Approximate values from a learned model for known or invented materials:

[ML-r2SCAN with HSE06 band edges] RuSi4P4 (P1), Se on P's site, in the growth that favours it most (remark: further charges may be stable): formation energy with Fermi level in mid gap = 0.69 eV
[ML-r2SCAN with HSE06 band edges] Cu₂BaSe₂ (Pnma), K on the Ba site, Δμ at the growth limit of lowest defect ΔH_f (remark: further charges may be stable): formation energy with Fermi level in mid gap = -0.58 eV
[an ML model of the study of a defect (r2SCAN+rVV10, against HSE06's band edges)] Sb4Se3O3 (Pmc21), interstitial Cu (remark: further charges may be stable): defect's formation energy in mid-gap, under the growth that favours it = 0.59 eV
[ML-r2SCAN with HSE06 band edges] ZnGeAs₂ (I-42d), Ge antisite on the Zn site, Δμ at the growth limit of lowest defect ΔH_f (remark: further charges may be stable): formation energy with Fermi level in mid gap = 1.15 eV
[an ML model of the study of a defect (r2SCAN+rVV10, against HSE06's band edges)] ZrIBr₂ (C2), H interstitial defect (remark: further charges may be stable): defect's formation energy in mid-gap, under the growth that favours it = 1.03 eV
[ML-r2SCAN+rVV10 with HSE06 band edges] CaLa2Ga6P8 (Cc), interstitial Ga, in the growth that favours it most (remark: further charges may be stable): formation energy with Fermi level in mid gap = 1.78 eV
[an ML model of the study of a defect (r2SCAN, against HSE06's band edges)] Co₄TaTi₂ScSb₄ (P-42m), Fe on the Co site (remark: further charges may be stable): defect's formation energy in mid-gap, under the growth that favours it = 0.42 eV
[an ML model of the study of a defect (r2SCAN+rVV10, against HSE06's band edges)] AsS₂ (P2₁), Ge on the As site (remark: further charges may be stable): defect's formation energy in mid-gap, under the growth that favours it = 0.85 eV
[an ML model of the study of a defect (r2SCAN, against HSE06's band edges, with one trapped carrier's self-interaction removed)] SiC (P63mc), Rh on Si's site (remark: further charges may be stable): defect's formation energy in mid-gap, under the growth that favours it = 4.73 eV
[ML-r2SCAN with HSE06 band edges] zircon (ZrSiO₄), Li on the Zr site, Δμ at the growth limit of lowest defect ΔH_f (remark: further charges may be stable): formation energy with Fermi level in mid gap = 2.38 eV
[an ML model of the study of a defect (r2SCAN, against HSE06's band edges)] ThZrO4 (P2/c), N on O's site (remark: further charges may be stable): defect's formation energy in mid-gap, under the growth that favours it = 1.15 eV
[ML-r2SCAN with HSE06 band edges] SnHg₂SiP₄ (I-4), Pb on the Hg site, Δμ at the growth limit of lowest defect ΔH_f (remark: further charges may be stable): formation energy with Fermi level in mid gap = 0.68 eV
[ML-r2SCAN+rVV10 with HSE06 band edges] In₄As₃P (P-43m), Sn on the In site, Δμ at the growth limit of lowest defect ΔH_f (remark: further charges may be stable): formation energy with Fermi level in mid gap = -0.26 eV
[ML-r2SCAN+rVV10 with HSE06 band edges] Al₂CaRa₂As₄ (C2/m), Al antisite on the Ca site, Δμ at the growth limit of lowest defect ΔH_f (remark: further charges may be stable): formation energy with Fermi level in mid gap = 0.88 eV
[ML-r2SCAN with HSE06 band edges] SrYF5 (C2/c), Ca on Y's site, in the growth that favours it most (remark: further charges may be stable): formation energy with Fermi level in mid gap = -1.66 eV
[an ML model of the study of a defect (r2SCAN, against HSE06's band edges, with one trapped carrier's self-interaction removed)] Na3Mg3GaP4 (P63mc), O on P's site (remark: further charges may be stable): defect's formation energy in mid-gap, under the growth that favours it = 1.53 eV